1. ZrMn6Sn4 [R-3m], Mn and Sn on each other's sites, charge: 0: ML-r2SCAN energy required to interchange two atoms on nearby lattice sites 1.31 eV
2. TbCaGeH [P4/nmm]: ML-r2SCAN r2SCAN plasma frequency 1.26 eV
3. In7Ga3Ru [R-3m]: ML-r2SCAN+rVV10 K_0 62 GPa
4. NaCrSnS4 [Pm]: ML-r2SCAN isotropic average of the lattice thermal conductivity tensor at 300 K without isotopic disorder (phonon Boltzmann equation, r2SCAN meta-GGA) 4.1 W m-1 K-1
5. Nb5ZrPt4 [C2/m]: ML-r2SCAN K_0 215 GPa
6. SnGeO4(010) surface [Pnna], from the bulk band edges: ML-HSE06 ionization potential 9.07 eV
7. ScRu on c-BN(110): ML-r2SCAN γ_int 2.58 J/m²
8. Ca4SnS5 [C2/m]: ML-r2SCAN+D4 predicted band gap E_g 2.22 eV
9. HfTi5Mn4(001) surface [P4/mmm]: ML-r2SCAN E_ads(O) from r2SCAN -3.23 eV
10. IrAlPdS5 [Pnnm]: ML-r2SCAN+U predicted band gap E_g 0.42 eV
11. ScAu on GaN(0001): ML-r2SCAN γ_int 0.27 J/m²
12. Mo3Zn on a SiO2 substrate: ML-r2SCAN (remark: a learned potential made the glass; this method failed a lab check) effective workfunction Φ_eff 4.03 eV